# Learned estimates of DFT results for real and hypothetical materials (not simulated directly)

| Compound | Symmetry | System | Functional | Remark | Result |
|---|---|---|---|---|---|
| WIr contact on GaSb(001) | - | - | ML-DFT-r2SCAN | - | interfacial energy per unit area (γ_int) 1.08 J m⁻² |
| Bi2ZrO5 (bismuth zirconium oxide) | P-4 | - | ML-r2SCAN+rVV10 | - | estimated VBM–CBM gap 2.32 eV |
| single-layer MoSSe (Se side down)/VS2 interface | - | - | ML-r2SCAN+rVV10 with HSE06 band edges | this method failed a lab check | φBn 1.66 eV |
| amorphous Sb33Sn11Se52S4 | - | - | ML-r2SCAN+rVV10 | a learned potential made the glass | formation energy relative to the pure elements -0.23 eV/atom |
| Y2NiZn16 intermetallic | R3m | - | ML-DFT-r2SCAN | - | bulk modulus 99 GPa |
| a-Ca0.65Si0.35Ox | - | - | ML-r2SCAN+rVV10 | a learned potential made the glass | material density 2.91 g/cm^3 |
| Cd(0001) on top of MgO(001) | - | - | ML-r2SCAN+rVV10 | this method failed a lab check | reversible work per unit area to separate the interface into two free surfaces 0.50 J m⁻² |
| Sc3SiTe2 | C2/m | - | ML-r2SCAN+rVV10 | - | estimated VBM–CBM gap 0.00 eV |
| amorphous Ge55Ti45 oxide | - | - | ML-r2SCAN+rVV10 | a learned potential made the glass | material density 3.81 g/cm^3 |
| ZnBeS2 (zinc beryllium sulfide) | Cm | (010)-oriented surface | ML-r2SCAN+rVV10 | - | valence band maximum below the vacuum level 6.51 eV |
| Li7Cu3Sn11 | Pnma | - | ML-DFT-r2SCAN | - | ħω_p 3.22 eV |
| Cl12 Ge2 Hf1 Zr1 | C2 | - | ML-DFT-r2SCAN | - | bulk modulus 8.8 GPa |